These calculated values have been blurred a little, so none is exact

compound	system	theory	remark	result
zinc-blende GaP	complex of the O_P substitutional defect and the O_P substitutional defect at nearest-neighbour separation	approximate HSE06	the host may rearrange around O_P–O_P(0)	+2/0 thermodynamic level (from VBM) 0.94 eV
hafnon (HfSiO4)	B_Si-N_O complex	approximate HSE06	B_Si–N_O(+4) has rearranged away from the named sites	energy of the +4/+3 transition above the valence band top 1.1 eV